Surrogate-model predictions

According to surrogate HSE06, a platinum atom occupying a silicon site next to a hydrogen atom at an interstitial site in 4H-SiC has a charge-conserving binding energy for Pt_Si(0) + H_i(-1) → Pt_Si–H_i(-1) of 1.95 eV.